Machine-learning estimates, not calculations

| Formula | Symmetry | System | Theory | Remark | Result |
|---|---|---|---|---|---|
| AlN | - | Hf on interstitial sites in the +4 charge state, wurtzite | estimated r2SCAN | - | energy barrier for diffusion (excluding formation) 1.91 eV |
| zinc-blende GaSb | F-43m | vacancy on the Ga sublattice paired with a single Cu interstitial at nearest-neighbour distance | ML-estimated HSE06 | shallow levels aren't counted | position of the -1/-2 level above the VBM 0.16 eV |
| hexagonal La2O3 | P-3m1 | substitutional Hf on the La sublattice next to interstitial Cl | estimated HSE06 | shallow levels aren't counted | transition level below conduction band (+1/0) 2.82 eV |
| TiO2 | - | +2 state of Mn in interstitial configuration, anatase | surrogate r2SCAN | - | migration barrier 0.85 eV |
| bulk 2H-WS2 | - | P_W-V_W complex | ML-predicted HSE06 | - | binding energy (positive if they attract) (P_W(0) + v_W(0) → P_W–v_W(0)) 0.56 eV |
| cuprite Cu2O | - | In at a site normally held by Cu and Li at a site normally held by Cu on neighbouring sites | ML-HSE06 | - | energy lowering upon pairing, In_Cu(0) + Li_Cu(0) → In_Cu–Li_Cu(0) 0.07 eV |
| zinc-blende BAs | - | complex of the Sn_B substitutional defect and the Li_i defect at nearest-neighbour separation | estimated HSE06 | shallow levels aren't counted | transition level below conduction band (+2/0) 0.22 eV |
| litharge-type SnO | - | first-neighbour pair formed by one Ba atom in place of a host Sn atom and one S atom in place of a host O atom | estimated HSE06 | - | neutral complex dissociation energy -0.04 eV |
| bixbyite In2O3 | - | 1NN complex of the Ca-on-In substitution with Ge substituting for In | ML-HSE06 | shallow levels aren't counted | position of the +1/0 level above the VBM 0.47 eV |
| β-Si3N4 | - | single Si vacancy directly beside K at an interstitial site | ML-estimated HSE06 | shallow levels aren't counted | transition level above valence band (-1/-2) 2.34 eV |
| rhombohedral LaAlO3 | - | one Fe atom in an interstitial position as a nearest neighbour of Sn occupying one Al site | ML-estimated HSE06 | - | charge-conserving binding energy for Sn_Al(0) + Fe_i(0) + e⁻ → Sn_Al–Fe_i(-1) 0.41 eV |
| sapphire (Al2O3) | - | Hf on Al's site next to Sn on Al's site | ML-predicted HSE06 | - | binding energy (positive if they attract) (Hf_Al(-1) + Sn_Al(-1) → Hf_Al–Sn_Al(-2)) 1.22 eV |
| monoclinic HfO2 | - | nearest-neighbor pair of a Co_i interstitial and Y at a Hf site | ML-estimated HSE06 | - | complex binding energy for total charge -1 0.22 eV |
| C | Fd-3m | H interstitial and Te substituting for C side by side | ML-predicted HSE06 | shallow levels aren't counted | (+2/+1) level measured from the valence band maximum 0.17 eV |
| hafnon, HfSiO4 | - | S_O-Y_Hf pair | estimated HSE06 | - | binding energy (positive if they attract) (S_O(-1) + Y_Hf(-1) → S_O–Y_Hf(-2)) -0.16 eV |
| CuAu-I ordered InGaAs2 | - | Ca on Ga's site next to Zn on Ga's site, an ordered alloy | estimated HSE06 | - | complex binding energy for total charge -1 -0.07 eV |
| rutile SnO2 | - | K_Sn substitution paired with Ta on the Sn site | ML-HSE06 | - | neutral complex dissociation energy 3.13 eV |
| MgO | Fm-3m | interstitial Cl beside a V_O vacancy | ML-HSE06 | shallow levels aren't counted | transition level for +2/+1 relative to the VBM 2.2 eV |
| β-Ga2O3 | C2/m | As_Ga substitutional defect immediately neighbouring C occupying one O site | ML-HSE06 | shallow levels aren't counted | energy of the +4/+2 transition below the conduction band bottom 2.52 eV |
| germanium | - | Bi_Ge-Cu_i complex | surrogate HSE06 | - | binding energy, neutral complex from neutral partners -0.04 eV |
| 4H-SiC | - | Fe on Si's site next to Pt on C's site | ML-estimated HSE06 | - | charge-neutral pair binding energy 2.54 eV |
| wurtzite GaN | P63mc | complex of P in place of one Ga atom and Y substituting for Ga | ML-HSE06 | shallow levels aren't counted | transition level above valence band (+2/0) 2.89 eV |
| B4 ZnO | - | one Ni atom in place of a host Zn atom directly beside substitutional As on the Zn site | ML-predicted HSE06 | - | binding energy (positive if they attract) (As_Zn(+3) + Ni_Zn(0) → As_Zn–Ni_Zn(+3)) -0.05 eV |
| alpha-BeO | - | substitutional silicon on the oxygen sublattice paired with a Ti_Be substitution | ML-predicted HSE06 | shallow levels aren't counted | transition level below conduction band (+1/0) 5.74 eV |